Task: estimate the ML-r2SCAN result for Mg2AgAuO4 (C2/m) (300 K).
Answer: lattice thermal conductivity without isotope scattering 22.5 W/m-K

Task: estimate the ML-r2SCAN result for MgB4O7 (Pmn2_1).
Answer: isotropic average of the lattice thermal conductivity tensor at 300 K without isotopic disorder (phonon Boltzmann equation, r2SCAN meta-GGA) 17.3 W/m-K

Q: What does ML-r2SCAN give for PtZrO4 (C2/m) (300 K)?
A: The lattice thermal conductivity without isotope scattering is 23.5 W/m-K.

Q: What does ML-r2SCAN give for Sr3La2Y4Cd3O15 (C2/m) (temperature: 300)?
A: The isotropic average of the lattice thermal conductivity tensor at 300 K without isotopic disorder (phonon Boltzmann equation, r2SCAN meta-GGA) is 2.99 W/m-K.

Q: What does ML-r2SCAN give for CaGe(SeO4)3 (R3c) (300 K)?
A: The lattice thermal conductivity without isotope scattering is 1.44 W/m-K.

Q: What does ML-r2SCAN give for Ruddlesden–Popper Ba3Sn2O7?
A: The isotropic average of the lattice thermal conductivity tensor at 300 K without isotopic disorder (phonon Boltzmann equation, r2SCAN meta-GGA) is 5.4 W/m-K.

Task: estimate the ML-r2SCAN+rVV10 result for CsScZnTe3 (Cmcm) (300 K).
Answer: lattice thermal conductivity without isotope scattering 1.34 W/m-K

Q: What does ML-r2SCAN give for ZnTe3O6 (Cmmm) (300 K)?
A: The lattice thermal conductivity without isotope scattering is 1.70 W/m-K.